Learned estimates of DFT results for real and hypothetical materials (not calculations):

At the ML-r2SCAN+rVV10 with HSE06 band edges level, Rh(111) on Li3PO4(010) (lithiophosphate structure) shows an n-SBH of 4.5 eV.

According to ML-r2SCAN+rVV10 with HSE06 band edges, W(110) on a NaCl(110) substrate has an n-SBH of 2.1 eV.

At the ML-r2SCAN+rVV10 with HSE06 band edges level, Sn(100) on a diamond-type C(110) substrate shows an n-SBH of 4.1 eV.

At the ML-r2SCAN+rVV10 with HSE06 band edges level, CuPd(110) on a WO3(001) substrate shows an n-SBH of 0.3 eV.